Formula, Space group, Theory, Mean electron effective mass [electron masses]
SrFeCoPO₆, Cm, ML-r2SCAN+U, 12.8
Sr₂Mg₂GeMoN₆, Pna2₁, ML-r2SCAN, 2.39